Machine-learning estimates, not calculations

According to estimated HSE06 hybrid DFT, the Ti<sub>Hf</sub>-Nb<sub>Hf</sub> complex in monoclinic HfO<sub>2</sub> has a binding energy of the complex (isolated defects minus complex) for Nb<sub>Hf</sub>[1+] + Ti<sub>Hf</sub>[0] ⇌ (Nb<sub>Hf</sub>-Ti<sub>Hf</sub>)[1+] of 0.08 eV.